Estimates for ideal, clean interfaces

- MgPd(110) (Pm-3m)/CuInTe2(103) (I-42d) stack: estimated r²SCAN+rVV10 (remark: this method failed a lab check: work of separation) interfacial work of separation 1.38 J/m^2